At the ML-r2SCAN+rVV10 level, the TaN(10-10) (P-6m2)/cubic Ge(111) interface (remark: this method failed a lab check) shows a work of separation of 1.31 J/m².
At the ML-r2SCAN+rVV10 level, the tetragonal Ni3P(100)/rhombohedral RhF3(10-14) interface (remark: this method failed a lab check) shows a work of separation of 2.33 J/m².
According to ML-r2SCAN+rVV10, C2/m Sr2Ru3O10(10-1) on Pnma YFeO3(001) (remark: this method failed a lab check) has a work of separation of 1.76 J/m².
At the ML-r2SCAN+rVV10 level, the cubic Cr(100)/tetragonal CuInS2(110) interface (remark: this method failed a lab check) shows a work of separation of 2.04 J/m².
According to ML-r2SCAN+rVV10, the orthorhombic Sr2GeSe4(100)/hexagonal AgAlO2(11-20) interface (remark: this method failed a lab check) has a work of separation of 0.86 J/m².
At the ML-r2SCAN+rVV10 level, P63/mmc RhTe(10-11) on C2/c ZnSiO3(110) (remark: this method failed a lab check) shows a work of separation of 0.65 J/m².
At the ML-r2SCAN+rVV10 level, the cubic Cs2TeCl6(111)/monoclinic GdTaO4(001) interface (remark: this method failed a lab check) shows a work of separation of 0.37 J/m².
At the ML-r2SCAN+rVV10 level, the cubic Ca(111)/orthorhombic TlF3(010) interface (remark: this method failed a lab check) shows a work of separation of 5.97 J/m².